Surrogate-model predictions

Ir (100) [Fm3̄m] with a Na (100) [Im3̄m] overlayer by ML-estimated r2SCAN+rVV10 => work of interfacial separation 2.09 J/m^2
Fm-3m LaMg3(110) on Immm Na2PtO2(011) by ML-estimated r2SCAN+rVV10 (remark: this method failed a lab check: work of separation) => work of interfacial separation 1.01 J/m^2
AgAlS₂ (103) [I4̄2d] with a WC (112̄0) [P6̄m2] overlayer by ML-estimated r2SCAN+rVV10 (remark: this method failed a lab check: work of separation) => work of interfacial separation 2.48 J/m^2
N-terminated Ta₂N (112̄1)–Ti (0001) interface by ML-estimated r2SCAN+rVV10 (remark: this method has passed no lab check, and failed one on pairs that react) => work of separation (WoS) 4.47 J/m^2
Fm-3m MgO(100) on P-62m CaP(10-10) by ML-estimated r2SCAN+rVV10 => work of interfacial separation 0.84 J/m^2
Al₂O₃ (100) [C2/m] with a CsPbBr₃ (110) [Pm3̄m] overlayer by ML-estimated r2SCAN+rVV10 => work of interfacial separation 0.27 J/m^2
CuPN₂ (101) [I4̄2d] with a BaMoO₃ (100) [Pm3̄m] overlayer by ML-estimated r2SCAN+rVV10 (remark: this method failed a lab check: work of separation) => work of interfacial separation 1.99 J/m^2
SiC (111)B [F4̄3m] with a ZrO₂ (101) [P4₂/nmc] overlayer by ML-estimated r2SCAN+rVV10 => work of interfacial separation 2.25 J/m^2